# Learned estimates of DFT results for materials that may not exist

| Crystal | Space group | Case | Method | Remark | Result |
|---|---|---|---|---|---|
| AuCAs | P3̄, no. 147 | neutral Au vacancy, Au-rich chemical potentials | ML-DFT (r2SCAN) | - | defect formation enthalpy ΔHf 1.37 eV |
| BaAs₂Se₄ | Pnma, no. 62 | - | ML-r²SCAN+rVV10 | - | E_form -0.76 eV/atom |
| ZrBi on O-terminated diamond(111) | - | - | ML-r²SCAN with HSE06 band edges | this method failed a lab check | Ec − EF at the interface 3.50 eV |
| a-As–Se (37 at.% As and 63 at.% Se) | - | - | ML-r²SCAN with HSE06's shift | a learned potential made the glass; this method failed a lab check | predicted Tauc gap 1.57 eV |
| β-Ga₁.₅Al₀.₅O₃/β-Al₀.₂₅In₀.₂₅Ga₁.₅O₃ interface on a (001) β-Al₀.₂₅Ga₁.₇₅O₃ substrate | - | - | an ML model of a dielectric-dependent hybrid + spin-orbit coupling | this method failed a lab check | hole barrier from β-Al₀.₅Ga₁.₅O₃ into β-Al₀.₂₅In₀.₂₅Ga₁.₅O₃ 0.00 eV |
| cubic lead selenide (110) with a monoclinic magnesium tungstate (110) overlayer | - | - | ML-r²SCAN+rVV10 with HSE06 band edges | - | hole barrier from MgWO₄ into PbSe -3.87 eV |
| InZr₄N₃ (101̄0) surface | P6₃/mmc, no. 194 | - | ML-DFT (r2SCAN) | - | vacuum work function 3.12 eV |
| SrCaAsPO₇ | P4₁2₁2, no. 92 | neutral O vacancy, O-rich chemical potentials | ML-r²SCAN+U | - | defect formation enthalpy ΔHf 2.61 eV |
| Mo₂O₃Se | Pm, no. 6 | - | ML-r²SCAN+rVV10 | - | predicted VBM–CBM gap 0.00 eV |
| Hg3Sc2IrO9 | Immm | - | ML-DFT (r2SCAN) | - | elastic shear modulus 60 GPa |
| Nb₃VO₁₀ | P2₁/c, no. 14 | temperature: 300 K | ML-DFT (r2SCAN) | - | lattice thermal conductivity κl in the absence of isotopic disorder 3.3 W/mK |
| amorphous Sb19Ga12Te69 | - | - | ML-r²SCAN+D3 | a learned potential made the glass | formation energy -0.06 eV/atom |
| MgTa₁₅Sn₉Rh₃O₅₁ | Cmc2₁, no. 36 | - | ML-hybrid DFT (HSE06) | - | predicted VBM–CBM gap 2.44 eV |
| Pd2Si | I4/mmm | - | ML-DFT (r2SCAN) | - | room-temperature resistivity 6.0 micro-ohm cm |
| K₂MgZrSbAsS₅ | R3m, no. 160 | - | ML-hybrid DFT (HSE06) | - | predicted VBM–CBM gap 1.10 eV |
| PrGaTe₂ | Cmcm, no. 63 | - | ML-r²SCAN+rVV10 | - | Drude plasma frequency 1.28 eV |